Estimates, from a fitted model

For each compound: ML-estimated enthalpy of formation ΔH_f [eV atom⁻¹]; ML-estimated volume per atom [Å³ per atom]; ML-estimated Debye temperature [kelvin]
cadmium carbide (Cd2C3) = 0.50 14.44 328
FeBiTeO6 = -1.40 12.81 393
NaSi3O9Cl = -2.06 14.08 431
MgH4(BrO)2 = -1.36 14.37 259
Cu7Pt (Fm-3m) = -0.07 12.22 320
Ga2FeNi intermetallic = -0.30 12.44 381
strontium cadmium selenide (SrCd3Se4) = -1.07 27.3 194
rhombohedral lanthanum cobalt germanide (LaCo2Ge) (R-3m) = -0.47 17.85 274
nickel nitride (Ni8N7) = 0.14 9.33 498
Dy2AgBrCl6 = -2.13 26.0 171
Zr3Cu2 = -0.15 18.57 291
barium neodymium oxide (Ba6Nd2O9) = -3.13 19.56 290
CeCoSn intermetallic = -0.58 21.6 259
SiAl6 = -0.02 16.43 409
NaBCl4 = -1.49 24.5 190
LiTi2Al2Co4Pb = -0.40 14.10 392
Ca2MgN2 = -0.94 16.01 514
N3In4 = -0.04 15.74 321
K6Tm2Te3Br2O14 = -2.16 17.68 296
tungsten oxide (W4O11) = -2.15 13.44 399
CuSi4 = 0.02 17.01 523
hexagonal NiZn4 intermetallic (P63/mmc) = -0.18 13.81 346
cesium hafnium gold iodide (CsHfAuI8) = -0.87 41.5 98.7
BeMoO4 = -2.32 13.70 396
titanium tin bismuth oxide (TiSn3Bi4O14) = -1.82 13.63 348
MgGeBr6 = -1.08 29.4 162
RbNi3 intermetallic = 0.09 19.18 223
sodium telluride (NaTe) = -0.80 32.0 170
tin phosphide (Sn3P4) = -0.15 22.5 287
orthorhombic RbBa4B3O9 (Ama2) = -2.98 16.26 260
magnesium zinc nitride (Mg2ZnN2) = -0.64 12.33 549
SrKAsO4 = -2.42 15.42 362